Surrogate-model predictions

Within surrogate r2SCAN+rVV10, tetragonal Ti₂N(110) grown on rhombohedral InSe(0001) (remark: this method failed a lab check: work of separation) is found to have a work of separation of 2.7 J/m². B2 HoHg(110) grown on tetragonal NbP(101) was studied in surrogate r2SCAN+rVV10, where its work of separation equals 2.8 J/m². Within surrogate r2SCAN+rVV10, a Rh(001) coating on TiSi₂(010) (C49 structure) (remark: this method has passed no lab check, and failed one on pairs that react) is found to have a work of separation of 5.4 J/m². Within surrogate r2SCAN+rVV10, hexagonal BaAg₅(0001) grown on D0a Cu₃Al(001) is found to have a work of separation of 2.2 J/m². Within surrogate r2SCAN+rVV10, monoclinic MnPS₃(001) grown on 4H SiC(0001)A is found to have a work of separation of 1.6 J/m². Fm-3m TiN(100) on Fd-3m MgRh2O4(100) was studied in surrogate r2SCAN+rVV10 (remark: this method failed a lab check: work of separation), where its work of separation equals 3.3 J/m². Pbam Ti9Se2(100) on P-3m1 ZrTe2(0001) was studied in surrogate r2SCAN+rVV10, where its work of separation equals 1.8 J/m². Within surrogate r2SCAN+rVV10, tetragonal TiAl(110) grown on fcc Cu(111) is found to have a work of separation of 3.2 J/m². Within surrogate r2SCAN+rVV10, hexagonal LiPd(0001) grown on tetragonal TiGa₃(001) is found to have a work of separation of 3.2 J/m². Within surrogate r2SCAN+rVV10, orthorhombic Cu₃Sn(001) grown on trigonal Sm₂O₂S(0001) (remark: this method failed a lab check: work of separation) is found to have a work of separation of 0.6 J/m². an Y(0001) coating on KCl(001) (rock salt structure) was studied in surrogate r2SCAN+rVV10 (remark: this method failed a lab check: a work of adhesion's change between two substrates), where its work of separation equals 0.5 J/m². Within surrogate r2SCAN+rVV10, hexagonal Hf₅Si₃(10-11) grown on rhombohedral NaInSe₂(10-14) (remark: this method failed a lab check: work of separation) is found to have a work of separation of 1.9 J/m². orthorhombic MoGe₂(101) grown on NaCl-type KI(100) was studied in surrogate r2SCAN+rVV10 (remark: this method failed a lab check: work of separation), where its work of separation equals 0.6 J/m². Within surrogate r2SCAN+rVV10, P4/mbm Mo3B2(110) on Fm-3m CoSi2(110) is found to have a work of separation of 5 J/m². cubic VH₂(110) grown on cubic In₂O₃(110) was studied in surrogate r2SCAN+rVV10 (remark: this method failed a lab check: work of separation), where its work of separation equals 2.4 J/m². Within surrogate r2SCAN+rVV10, cubic ScAl₃(100) grown on tetragonal ZnGa₂Se₄(001) (remark: this method failed a lab check: work of separation) is found to have a work of separation of 1.7 J/m². hexagonal Nd(0001) grown on zircon-type NbBO₄(100) was studied in surrogate r2SCAN+rVV10 (remark: this method failed a lab check: work of separation), where its work of separation equals 2.5 J/m². monoclinic TaSe₃(001) grown on face-centered cubic Pd(111) was studied in surrogate r2SCAN+rVV10, where its work of separation equals 1.8 J/m². Within surrogate r2SCAN+rVV10, hexagonal YCu₅(0001) grown on 3C-Ag(100) is found to have a work of separation of 2.5 J/m². hexagonal Ru(10-10) grown on tetragonal Ba₂ZnN₂(101) was studied in surrogate r2SCAN+rVV10 (remark: this method failed a lab check: work of separation), where its work of separation equals 1.6 J/m². orthorhombic Pt₂Ge₃(001) grown on trigonal ZrTe₂(0001) was studied in surrogate r2SCAN+rVV10, where its work of separation equals 0.6 J/m². Within surrogate r2SCAN+rVV10, Fm-3m ErAs(100) on P-4m2 Si3Ge(110) [diamond structure (100)] (remark: this method failed a lab check: work of separation) is found to have a work of separation of 1.3 J/m². tetragonal Hf₅Te₄(100) grown on rhombohedral GeSb₂Te₄(0001) was studied in surrogate r2SCAN+rVV10 (remark: this method failed a lab check: work of separation), where its work of separation equals 0.4 J/m². monoclinic TaSe₃(10-1) grown on cubic Ir(111) was studied in surrogate r2SCAN+rVV10, where its work of separation equals 1.1 J/m². Within surrogate r2SCAN+rVV10, wurtzite-stannite Cu₂HgSiS₄(110) grown on hexagonal GaN(10-10) is found to have a work of separation of 0.7 J/m². Fm-3m Th(100) on Fm-3m MgO(100) was studied in surrogate r2SCAN+rVV10 (remark: this method failed a lab check: work of separation), where its work of separation equals 0.7 J/m². Within surrogate r2SCAN+rVV10, a Re(0001) coating on Mo-terminated Mo₃Si(110) (A15 structure) (remark: this method has passed no lab check, and failed one on pairs that react) is found to have a work of separation of 5.1 J/m². cubic RbCl(110) grown on SiC(110) (F-43m) was studied in surrogate r2SCAN+rVV10, where its work of separation equals 0.6 J/m². B2 PrCd(110) grown on orthorhombic HfSi(110) was studied in surrogate r2SCAN+rVV10, where its work of separation equals 2.4 J/m². Within surrogate r2SCAN+rVV10, hexagonal MgB₂(0001) grown on cubic Fe(110) is found to have a work of separation of 5.5 J/m². trigonal Co₂AlSi₂(01-11) grown on cubic ScPt₃(111) was studied in surrogate r2SCAN+rVV10, where its work of separation equals 3.5 J/m². Within surrogate r2SCAN+rVV10, orthorhombic IrGe(011) grown on CrB-type TaB(010) is found to have a work of separation of 4.2 J/m².